Approximate values from a learned model for known or invented materials (not simulated directly):

Compound  Space group  Functional  Remark  Largest magnetic moment from the spin density integrated over an atomic sphere [μB]
Rb2KCuF6  Fm-3m  ML-r²SCAN+U  -  1.30
ZrFe2Ge2  Pbcm  ML-DFT-r2SCAN  -  2.57
Pd6Cu5Al  Immm  ML-DFT-r2SCAN  -  0.28
MnAl3  P-6m2  ML-DFT-r2SCAN  -  2.96
Mn2CrNbO6  R3  ML-r²SCAN+U  -  4.15
Zr2RhIr  P4/mmm  ML-DFT-r2SCAN  -  0.33
NaCo2O4  C2/c  ML-r²SCAN+U  -  0.91
Y3Rh2Cu  P4/mmm  ML-DFT-r2SCAN  -  0.27
CaRuLaO5  C2/c  ML-DFT-r2SCAN  -  1.40
Y5Co4Zn  P4/mmm  ML-DFT-r2SCAN  -  1.48
NiSb2F8  P-1  ML-r²SCAN+U+rVV10  -  1.73
YNi2Al2  P4/nmm  ML-DFT-r2SCAN  -  0.30
Sc2Mn2Al4FeGe  Fm-3m  ML-DFT-r2SCAN  -  3.11
Sr4La4Cu4AgPd3  C2/m  ML-DFT-r2SCAN  -  0.13
Y2Fe2B2CW  P4mm  ML-DFT-r2SCAN  -  2.23
NbNi5Sn  P6_3/mmc  ML-DFT-r2SCAN  -  0.24
Sr4V3Fe5Sb14O54  P21/c  ML-r²SCAN+U  -  4.02
Ca3Mn2O5  P-1  ML-r²SCAN+U  -  4.23
CaRuIrSi2  I-4m2  ML-DFT-r2SCAN  -  0.19
SrCa2RuO5  F-43m  ML-DFT-r2SCAN  -  1.09
Ag3FeS3  P2_1/c  ML-DFT-r2SCAN  -  3.51
ZnVO3F  P-1  ML-r²SCAN+U  -  0.88
Ba4DyRu3O12  C222  ML-DFT-r2SCAN  4f moments left out  1.19
CsRbScUCl10  P1  ML-r²SCAN+rVV10  -  1.07